Estimated by a model fitted to DFT

HfO2 (space group Pca21), Sn on Hf's site next to interstitial C | ML-HSE06 (remark: shallow levels aren't counted) | trap depth E_c − E_t (+2/0) 2.9 eV
4H-silicon carbide, complex formed by a substitutional Be impurity at the Si site and a substitutional vanadium impurity at the Si site | ML-estimated HSE06 (remark: shallow levels aren't counted) | trap depth E_c − E_t (−2/−3) 0.02 eV
HZO (space group Pc, #7), La_Zr-Na_Hf associate, chemically ordered alloy | ML-HSE06 (remark: shallow levels aren't counted) | trap depth E_c − E_t (−1/−2) 4.29 eV
gallium(III) nitride, Cd_Ga-N_i associate | ML-predicted HSE06 (remark: shallow levels aren't counted) | trap depth E_c − E_t (+1/0) 2.24 eV
theta-aluminium oxide, Cu_Al-P_Al associate | ML-predicted HSE06 (remark: shallow levels aren't counted) | trap depth E_c − E_t (0/−2) 1.25 eV
bixbyite In2O3 (space group Ia-3), S on O's site next to interstitial O | ML-estimated HSE06 (remark: shallow levels aren't counted) | trap depth E_c − E_t (+2/0) 0.54 eV
zircon-type hafnium orthosilicate, Ag_Si-Zr_Si associate | ML-predicted HSE06 (remark: shallow levels aren't counted) | trap depth E_c − E_t (+1/0) 6.55 eV
rutile germanium oxide, Al_Ge-Ni_Ge associate | surrogate HSE06 (remark: shallow levels aren't counted) | trap depth E_c − E_t (0/−1) 3.01 eV